Throughout this document, values are a machine-learned model's estimates of what the named functional would produce, not calculations or measurements. Some random noise has been added.

Estimated r2SCAN puts the segregation energy (final minus initial energy as the dopant leaves the semiconductor interior for the best interface site) for Ti2Cu3 (relaxed from COD 1525232) on Si(110) with S on the Si sublattice at the interface (remark: an idealized interface) at about -2.8 eV.
Next is substitutional Bi at the Gd/SiGe(001) interface (remark: an idealized interface), where estimated r2SCAN puts the interfacial segregation energy (energy at the preferred interface site, taking the semiconductor interior as zero) at about -2.6 eV.
Evaluating the segregation energy for an interstitial Nb atom sitting between the Nb film and the Si(001) surface (remark: an idealized interface) with estimated r2SCAN gives -2.66 eV.
When the Cr_i defect at the Si(001) face beneath a layer of LaZn4 (remark: an idealized interface) is treated with estimated r2SCAN, the segregation energy is -2.08 eV.
At the estimated r2SCAN level, the bulk-to-interface segregation energy for interstitial Co at the interface of NiP on Si(110) (remark: an idealized interface) is -1.9 eV.
Q: What is the estimated r2SCAN interfacial dopant segregation energy for a single Co interstitial at the Ge(001) face beneath a layer of Ti5Si3 (remark: an idealized interface)? A: -2.93 eV.
If estimated r2SCAN is used for P on the Si sublattice at the junction of Er2Pt (relaxed from COD 1524412) and Si(001) (remark: an idealized interface), the resulting segregation energy (energy change on moving the dopant from inside the semiconductor to its most stable interface site) is -1.5 eV.
For Zn at an interstitial site at the interface of Si(001) with an overlayer of Nb (remark: an idealized interface), we find the estimated r2SCAN segregation energy (negative when the best interface site is more stable than a site inside the semiconductor) to be -2.2 eV.
The estimated r2SCAN value of the segregation energy (best interface site versus semiconductor bulk, negative values favour pile-up) for Pt at an interstitial site at the boundary between Ge(111) and a film of ZrSi (remark: an idealized interface) is -2.4 eV.
For the segregation energy (negative when the best interface site is more stable than a site inside the semiconductor) for substitutional Se at the interface that SiGe(001) forms with amorphous Ti0.8Si0.2O2 (remark: an idealized interface; a learned potential made the glass), the estimated r2SCAN value is -1.0 eV.
Entry for the Mg (hcp)/SiGe(001) heterointerface hosting a substitutional Sb atom (remark: an idealized interface): estimated r2SCAN segregation energy per dopant atom = -2.3 eV.
Using estimated r2SCAN, we find that the segregation energy (negative when the best interface site is more stable than a site inside the semiconductor) for the As-on-Ge substitution at an interface site in the Ni3Si/Ge(111) stack (remark: an idealized interface) is -1.16 eV.
Applied to P on the Ge sublattice sitting between the Ni2Ge (Co2Si type) film and the Ge(001) surface (remark: an idealized interface), estimated r2SCAN gives the segregation energy (best interface site versus semiconductor bulk, negative values favour pile-up) as -1.05 eV.
Question: For one B atom in place of a host Si atom at the interface that Si(001) forms with amorphous Ta0.6Si0.4O2.3 (remark: an idealized interface; a learned potential made the glass), what is the dopant segregation energy in estimated r2SCAN? Answer: -0.3 eV.
The dopant segregation energy (positive if the dopant prefers the semiconductor interior to every interface site) for an interface between Cu and Si(001) containing one Ag atom in an interstitial position (remark: an idealized interface), according to estimated r2SCAN, is -2.3 eV.
With the estimated r2SCAN functional, the interfacial dopant segregation energy for a single Co interstitial located at the Si(111)/BaGe boundary (remark: an idealized interface) works out to -1.3 eV.
With the estimated r2SCAN functional, the solute segregation energy (energy with the dopant at its preferred interface site less that with it in the semiconductor) for C on a host lattice site located at the Si(001)/amorphous Y0.8Sr0.2O1.4 boundary (remark: an idealized interface; a learned potential made the glass) works out to -0.98 eV.
The value we adopt for the estimated r2SCAN interfacial segregation energy of H at an interstitial site placed at the Gd3Si5-on-Si(110) interface (remark: an idealized interface) is -1.19 eV.
